Estimated by a model fitted to DFT

Within ML-estimated r2SCAN+rVV10, a hexagonal Mg (0001)/β-W (100) junction is found to have an ideal work of separation of 2.87 J/m².

Within ML-estimated r2SCAN+rVV10, a trigonal SnSe₂ (0001)/tetragonal CuInS₂ (101) junction is found to have an ideal work of separation of 0.27 J/m².